A fitted model's guesses for materials that may not exist:

With ML-r²SCAN, we obtain for a-Al₂O₃ covered by Ti₃Zr, with 4.5 interfacial O atoms per nm² (remark: a learned potential made the glass; this method failed a lab check) an effective metal work function of 3.67 eV. With ML-r²SCAN, we obtain for a-HfO₂ covered by Y₃Zn (remark: a learned potential made the glass; this method failed a lab check) an effective metal work function of 3.30 eV.